Machine-learning estimates for materials that may not exist:

With ML-DFT (r2SCAN), we obtain for YFeZnGe2 (space group P42/mcm) a bulk modulus of 95 GPa.